65.8TeO2-27.5Al2O3-3.4La2O3-3.4Ta2O5 glass (mol%) / ML-r2SCAN meta-GGA (remark: a learned potential made the glass) / predicted gap with tail states: 2.79 eV
amorphous Ga87Sr13 oxynitride with 21% N / ML-HSE06 hybrid DFT (remark: a learned potential made the glass) / predicted gap with tail states: 3.38 eV
Si0.56Mg0.35Ta0.09O1.013N0.455 glass / ML-HSE06 hybrid DFT (remark: a learned potential made the glass) / predicted gap with tail states: 4.08 eV
65.5TiO2-14.9La2O3-19.5SiO2 glass (mol%) / ML-HSE06 hybrid DFT (remark: a learned potential made the glass) / predicted gap with tail states: 4.40 eV
Ge40S12In12Se36 glass / ML-r2SCAN+D3 (remark: a learned potential made the glass) / predicted E_gap (excl. tail states): 1.42 eV
Ge24Sb16Te60 glass / ML-r2SCAN+D3 (remark: a learned potential made the glass) / predicted E_gap (excl. tail states): 0.93 eV
As48Se31S21 glass / ML-r2SCAN+D3 (remark: a learned potential made the glass) / predicted E_gap (excl. tail states): 1.75 eV
amorphous Si40La39Y21 oxide / ML-r2SCAN meta-GGA (remark: a learned potential made the glass) / predicted gap with tail states: 4.48 eV
Si0.8Sc0.2O1.2N0.467 glass / ML-HSE06 hybrid DFT (remark: a learned potential made the glass) / predicted gap with tail states: 4.38 eV
As31Ga23Se46 glass / ML-r2SCAN+D3 (remark: a learned potential made the glass) / predicted E_gap (excl. tail states): 1.66 eV
amorphous As52Al36Ti12 oxide / ML-r2SCAN meta-GGA (remark: a learned potential made the glass) / predicted gap with tail states: 3.18 eV
Ge12Sb18As5Se65 glass / ML-HSE06 hybrid DFT (remark: a learned potential made the glass) / predicted E_gap (excl. tail states): 2.15 eV